crystal; method; E_v(film) - E_v(substrate) [eV]
LaInO3(110) covered by CeO2(111); ML-r2SCAN+rVV10 with HSE06 band edges; -0.37